Machine-learning estimates for known or invented materials (not simulated directly):

crystal, theory, unrelaxed work of separation W_sep [J/m²]
1L bismuth oxyiodide contacted by PdBi2, ML-r2SCAN+rVV10, 0.29
monolayer MoSi2N4 on ZrSiS, ML-r2SCAN+rVV10, 0.32
1L germanium selenide contacted by nickel disilicide (110), ML-r2SCAN+rVV10, 0.72
monolayer Bi2Te3 on Co(10-10), ML-r2SCAN+rVV10, 2.18
1L platinum ditelluride contacted by rhodium ditelluride, ML-r2SCAN+rVV10, 0.53
1L bismuth oxychloride contacted by zirconium(0001), ML-r2SCAN+rVV10, 4.88
monolayer BiOBr on As(0001), ML-r2SCAN+rVV10, 0.24
monolayer PtS2 on Mo(100), ML-r2SCAN+rVV10, 4.59
1L hafnium disulfide contacted by silver(100), ML-r2SCAN+rVV10, 0.78
1L tin diselenide contacted by tin(100), ML-r2SCAN+rVV10, 0.70
monolayer PdS2 on TiN(110), ML-r2SCAN+rVV10, 2.48
1L tungsten diselenide contacted by tantalum carbide (100), ML-r2SCAN+rVV10, 0.60
monolayer ZrS3 on Cu(110), ML-r2SCAN+rVV10, 1.98
monolayer SnSe on Cd(10-10), ML-r2SCAN+rVV10, 0.56
1L phosphorene contacted by iridium(111), ML-r2SCAN+rVV10, 3.42
1L bismuth telluride contacted by osmium(0001), ML-r2SCAN+rVV10, 1.92